Within ML-r²SCAN+rVV10, InCaCs4HI6 (C2/m) (calculated at 300 K) is found to have a lattice thermal conductivity κ_pure of isotopically pure material of 0.305 W/m·K.

Cr4Ca3NaRb2F21 (Fm-3m) (calculated at 300 K) was studied in ML-r²SCAN+U, where its lattice thermal conductivity κ_pure of isotopically pure material equals 1.46 W/m·K.

Within ML-r²SCAN+rVV10, Zn2CaP2 (P21/c) (calculated at 300 K) is found to have a lattice thermal conductivity κ_pure of isotopically pure material of 3.6 W/m·K.

Within ML-DFT-r2SCAN, Tl2Si2Ge2O5 (P-1) is found to have a κ_L (avg., isotopically pure, 300 K, r2SCAN-BTE) of 1.08 W/m·K.

ordered Cs1.5Na0.5S (P21/m) (temperature: 300) was studied in ML-r²SCAN+rVV10, where its κ_L (avg., isotopically pure, 300 K, r2SCAN-BTE) equals 0.62 W/m·K.

Ag4InTl2ScS8 (P21) was studied in ML-DFT-r2SCAN, where its κ_L (avg., isotopically pure, 300 K, r2SCAN-BTE) equals 0.47 W/m·K.

Within ML-DFT-r2SCAN, CrSb3TeSe3 (R-3c) (calculated at 300 K) is found to have a lattice thermal conductivity κ_pure of isotopically pure material of 2.12 W/m·K.

CdF2 (P42/mnm) (at 300 K) was studied in ML-DFT-r2SCAN, where its lattice thermal conductivity κ_pure of isotopically pure material equals 4.3 W/m·K.

Within ML-r²SCAN+U, Sc2Ga4O9 (P-3c1) (calculated at 300 K) is found to have a lattice thermal conductivity κ_pure of isotopically pure material of 6.7 W/m·K.

NbLuCaSr3O8 (C2/c) (calculated at 300 K) was studied in ML-r²SCAN+U, where its lattice thermal conductivity κ_pure of isotopically pure material equals 2.36 W/m·K.

Mg2Zr6PbO15 (I4122) (at 300 K) was studied in ML-DFT-r2SCAN, where its lattice thermal conductivity κ_pure of isotopically pure material equals 2.72 W/m·K.

Cs6LiGe16Bi2P (Imm2) was studied in ML-DFT-r2SCAN, where its κ_L (avg., isotopically pure, 300 K, r2SCAN-BTE) equals 0.37 W/m·K.

WBe3O6 (P21/c) (calculated at 300 K) was studied in ML-DFT-r2SCAN, where its lattice thermal conductivity κ_pure of isotopically pure material equals 13.6 W/m·K.

Within ML-r²SCAN+rVV10, Tl3LaAc2Te4Se2 (P1) (calculated at 300 K) is found to have a lattice thermal conductivity κ_pure of isotopically pure material of 0.62 W/m·K.

Pb3Cs4Cl10 (I4/mmm) (calculated at 300 K) was studied in ML-r²SCAN+U+rVV10, where its lattice thermal conductivity κ_pure of isotopically pure material equals 0.54 W/m·K.

MgCaBa4Si4O14 (P-1) was studied in ML-DFT-r2SCAN, where its κ_L (avg., isotopically pure, 300 K, r2SCAN-BTE) equals 2.09 W/m·K.

Within ML-r²SCAN+rVV10, Cd3PCl3 (P-3m1) (calculated at 300 K) is found to have a lattice thermal conductivity κ_pure of isotopically pure material of 0.90 W/m·K.

TlFeCO6Te (P1) (calculated at 300 K) was studied in ML-r²SCAN+U, where its lattice thermal conductivity κ_pure of isotopically pure material equals 1.18 W/m·K.

AlCsS2 (C2/c) (calculated at 300 K) was studied in ML-r²SCAN+rVV10, where its lattice thermal conductivity κ_pure of isotopically pure material equals 2.10 W/m·K.

Within ML-DFT-r2SCAN, AlLaBaO4 (P212121) is found to have a κ_L (avg., isotopically pure, 300 K, r2SCAN-BTE) of 2.20 W/m·K.

Within ML-r²SCAN+rVV10, BaCdTe2 (P3m1) (at 300 K) is found to have a lattice thermal conductivity κ_pure of isotopically pure material of 1.35 W/m·K.

Within ML-r²SCAN+U, GaIn2AlO6 (R3) (at 300 K) is found to have a lattice thermal conductivity κ_pure of isotopically pure material of 10.1 W/m·K.

Within ML-DFT-r2SCAN, Na3Ta3O6(BO3)2 (P-62m) is found to have a κ_L (avg., isotopically pure, 300 K, r2SCAN-BTE) of 2.11 W/m·K.

Within ML-DFT-r2SCAN, MgKH3 (R-3m) (calculated at 300 K) is found to have a lattice thermal conductivity κ_pure of isotopically pure material of 7.6 W/m·K.

Cr3KS3 (P63/m) (calculated at 300 K) was studied in ML-r²SCAN+rVV10, where its lattice thermal conductivity κ_pure of isotopically pure material equals 3.5 W/m·K.

Within ML-DFT-r2SCAN, AuSnAl3La3S10 (P1) (calculated at 300 K) is found to have a lattice thermal conductivity κ_pure of isotopically pure material of 0.75 W/m·K.

Ba4Hf3Si3Sn3Pd2O26 (P-1) (calculated at 300 K) was studied in ML-DFT-r2SCAN, where its lattice thermal conductivity κ_pure of isotopically pure material equals 3.04 W/m·K.

PbBa2B6O12 (R-3) (calculated at 300 K) was studied in ML-DFT-r2SCAN, where its lattice thermal conductivity κ_pure of isotopically pure material equals 1.22 W/m·K.

Within ML-DFT-r2SCAN, Mg2Ga2O5 (Imm2) is found to have a κ_L (avg., isotopically pure, 300 K, r2SCAN-BTE) of 22.1 W/m·K.

SnAg2SeO2 (Cmc21) was studied in ML-r²SCAN+rVV10, where its κ_L (avg., isotopically pure, 300 K, r2SCAN-BTE) equals 0.51 W/m·K.

Fr9La2YTe9 (P21/c) was studied in ML-r²SCAN+rVV10, where its κ_L (avg., isotopically pure, 300 K, r2SCAN-BTE) equals 0.293 W/m·K.

Zn3TeSe2 (Cc) (calculated at 300 K) was studied in ML-r²SCAN+rVV10, where its lattice thermal conductivity κ_pure of isotopically pure material equals 12.3 W/m·K.